Estimated by a model fitted to DFT

Cu_C bound to a nearest-neighbour C vacancy with charge +1 in SiC (4H) was studied in estimated r2SCAN, where its migration enthalpy equals 3.9 eV. Within ML-estimated r2SCAN, vacancy-mediated C_As (V_As partner) carrying total charge -1 in GaAs (zinc-blende) is found to have a hopping barrier for long-range diffusion of 2.29 eV. Within ML-HSE06, Au_int, q = +3 in CaF2 in Fm-3m (fluorite-type) is found to have a diffusion barrier of 2.18 eV. The W_Hf-Li_i pair in monoclinic HfO2 was studied in surrogate HSE06 (remark: shallow levels aren't counted), where its energy of the -2/-3 transition above the valence band top equals 5.55 eV. F on O's site next to Sc on Y's site in cubic Y2O3 was studied in estimated HSE06, where its binding energy (positive if they attract) (F_O(0) + Sc_Y(0) → F_O–Sc_Y(0)) equals 0.22 eV. Within ML-predicted HSE06, the Bi interstitial with charge 0 in C (diamond-cubic) is found to have a diffusion barrier of 5.6 eV. Within ML-estimated HSE06, Nb in interstitial configuration in charge state +2 in InGaAs2 (ordered zinc-blende) is found to have a migration barrier of 1.26 eV. Cr in interstitial configuration, q = 0 in LaAlO3 (rhombohedral) was studied in estimated HSE06, where its hopping barrier for long-range diffusion equals 1.5 eV. Within estimated r2SCAN, interstitially diffusing Fe in charge state +2 in ZrSiO4 (zircon-type) is found to have a migration barrier of 0.55 eV. A nearest-neighbor pair of a B vacancy and K on the B site in cubic BN was studied in surrogate HSE06 (remark: shallow levels aren't counted), where its ε(0/-1) − E_V equals 2.2 eV. The Be_Ga-Co_i complex in β-Ga2O3 was studied in surrogate HSE06, where its energy lowering upon pairing, Be_Ga(-1) + Co_i(+1) → Be_Ga–Co_i(0) equals 1.05 eV. The As_Ge-W_Ge complex in quartz-type GeO2 was studied in estimated HSE06, where its charge-neutral pair binding energy equals 1.21 eV. A single P vacancy in the first coordination shell of a single As atom replacing In in zinc-blende InP was studied in estimated HSE06 (remark: shallow levels aren't counted), where its +2/+1 ionization level above the VBM equals 0.35 eV. Within surrogate r2SCAN, Ga_int in charge state +3 in Si2N2O in Cmc21 (orthorhombic) is found to have a migration barrier of 0.79 eV. Ba on Al's site next to Hf on Al's site in alpha-Al2O3 in R-3c was studied in ML-HSE06, where its binding energy (Fermi level at the valence band's top) equals -0.08 eV. Within surrogate r2SCAN, As_int carrying total charge +3 in Hf0.5Zr0.5O2 in hafnia's polar orthorhombic form, with Hf and Zr in alternate (001) planes is found to have a rate-limiting migration barrier of 1.94 eV. A complex of a single Zn atom replacing Be and one Ni atom in an interstitial position at nearest-neighbour separation in wurtzite BeO was studied in estimated HSE06 (remark: shallow levels aren't counted), where its -2/-4 level relative to the VBM equals 9.36 eV. Substitutional niobium on the indium sublattice paired with a tin atom occupying an indium site in c-In2O3 was studied in ML-estimated HSE06, where its defect-pair binding energy for Nb_In(+2) + Sn_In(+1) → Nb_In–Sn_In(+3) equals -0.63 eV. A Cu interstitial beside interstitial Co in diamond cubic Si was studied in ML-HSE06, where its reaction energy gain for Co_i(+1) + Cu_i(+1) → Co_i–Cu_i(+2) equals -0.18 eV. Mg hopping via vacancies in ZnTe in F-43m (zinc-blende, on Zn's site, paired with a vacancy of Zn, charge -2) was studied in surrogate HSE06, where its activation energy for migration equals 1.25 eV. The Te_Se-Cl_i complex in bulk 2H-WSe2 was studied in ML-HSE06, where its fixed-charge binding energy (q = +1) equals 0.11 eV. Tantalum replacing a gallium atom paired with tungsten in place of one gallium atom in zinc-blende GaP in F-43m was studied in surrogate HSE06 (remark: shallow levels aren't counted), where its energy of the +2/+1 transition above the valence band top equals 0.88 eV. C substituting for Ga next to a Ga interstitial in wurtzite GaN was studied in ML-estimated HSE06, where its Fermi-level-dependent binding energy at the conduction band's bottom equals 4.29 eV. Within ML-HSE06, one C atom in place of a host O atom and Lu on the Si sublattice on neighbouring sites in α-quartz SiO2 (remark: shallow levels aren't counted) is found to have a E_C − ε(-2/-3) of 1.68 eV.